Approximate values from a learned model for materials that may not exist (not simulated directly)

monoclinic CuLaS$_5$Sc$_3$SeSn [#8] by ML-r2SCAN+rVV10 -> E$_{coh}$ 5.30 eV atom⁻¹
hexagonal Au$_5$NbSn [#189] by ML-r2SCAN -> E$_{coh}$ 3.84 eV atom⁻¹
hexagonal Ga$_3$IrSi$_2$Tb$_3$ [#189] by ML-r2SCAN -> E$_{coh}$ 5.04 eV atom⁻¹
tetragonal MgO$_{10}$SnTi$_4$ [#130] by ML-r2SCAN -> E$_{coh}$ 6.23 eV atom⁻¹
monoclinic Mn$_7$Zn$_4$ [#8] by ML-r2SCAN -> E$_{coh}$ 2.64 eV atom⁻¹
cubic Fe$_3$N$_4$V [#215] by ML-r2SCAN -> E$_{coh}$ 5.07 eV atom⁻¹
trigonal ClLa$_5$Sn$_3$ [#163] by ML-r2SCAN -> E$_{coh}$ 4.62 eV atom⁻¹
trigonal Hf$_2$N$_{12}$Ti$_4$Zr$_3$ [#143] by ML-r2SCAN+rVV10 -> E$_{coh}$ 7.00 eV atom⁻¹
tetragonal AgGa$_6$La [#123] by ML-r2SCAN+rVV10 -> E$_{coh}$ 3.59 eV atom⁻¹
orthorhombic Ag$_6$SnZn [#25] by ML-r2SCAN -> E$_{coh}$ 2.68 eV atom⁻¹
tetragonal Ga$_2$Ir$_3$Ti [#123] by ML-r2SCAN -> E$_{coh}$ 5.96 eV atom⁻¹
KRb3Li4Ru8O16 [I4/m] by ML-r2SCAN+rVV10 -> E$_{coh}$ 4.84 eV atom⁻¹
triclinic Cl$_4$O$_{12}$PdTa [#2] by ML-r2SCAN+rVV10 -> E$_{coh}$ 3.67 eV atom⁻¹
tetragonal CdCsO$_2$Rb [#84] by ML-r2SCAN -> E$_{coh}$ 2.90 eV atom⁻¹
orthorhombic Al$_4$NbPd$_6$Rh$_3$Sc$_3$ [#25] by ML-r2SCAN -> E$_{coh}$ 5.24 eV atom⁻¹
triclinic Ca$_4$HfN$_4$ [#2] by ML-r2SCAN+rVV10 -> E$_{coh}$ 5.28 eV atom⁻¹
trigonal BaBr$_4$F$_{16}$Sr [#156] by ML-r2SCAN+rVV10 -> E$_{coh}$ 2.91 eV atom⁻¹
AgPb [Pm-3m] by ML-r2SCAN -> E$_{coh}$ 2.64 eV atom⁻¹
cubic LiO$_8$Ru$_6$ [#225] by ML-r2SCAN -> E$_{coh}$ 5.09 eV atom⁻¹
hexagonal RaS$_3$Sn [#194] by ML-r2SCAN+rVV10 -> E$_{coh}$ 4.17 eV atom⁻¹
tetragonal AlCaGa$_2$La$_5$Zn$_4$ [#99] by ML-r2SCAN -> E$_{coh}$ 3.26 eV atom⁻¹
hexagonal C$_3$Fe$_4$In$_2$N [#173] by ML-r2SCAN -> E$_{coh}$ 4.86 eV atom⁻¹
Ba3Pt4Cu2 [Imm2] by ML-r2SCAN -> E$_{coh}$ 4.66 eV atom⁻¹
CaRuPdGe2 [P2/c] by ML-r2SCAN -> E$_{coh}$ 4.71 eV atom⁻¹
cubic Cu$_{17}$Fe$_3$Ni$_{15}$Si [#212] by ML-r2SCAN -> E$_{coh}$ 4.34 eV atom⁻¹
LiRb2K2ReO6 [C2/m] by ML-r2SCAN -> E$_{coh}$ 4.32 eV atom⁻¹
orthorhombic Au$_3$Rh$_3$Sb$_3$Zn$_3$Zr$_4$ [#47] by ML-r2SCAN+rVV10 -> E$_{coh}$ 4.74 eV atom⁻¹
orthorhombic C$_8$H$_6$BCl$_2$N [#26] by ML-r2SCAN+rVV10 -> E$_{coh}$ 5.20 eV atom⁻¹
cubic AlCuHf$_4$Sn$_2$ [#204] by ML-r2SCAN -> E$_{coh}$ 5.26 eV atom⁻¹
monoclinic Ni$_8$Pd$_2$V [#12] by ML-r2SCAN -> E$_{coh}$ 4.58 eV atom⁻¹
tetragonal As$_3$Ba$_4$Sb$_8$Y [#123] by ML-r2SCAN+rVV10 -> E$_{coh}$ 3.63 eV atom⁻¹
tetragonal Co$_3$IrPd$_4$ [#99] by ML-r2SCAN -> E$_{coh}$ 4.68 eV atom⁻¹